Machine-learning estimates, not calculations

ML-predicted DFT (r2SCAN) predicts that Mg migration by the interstitial mechanism in SiC [P63mc] (4H, charge +2) has a migration barrier of 2.43 eV.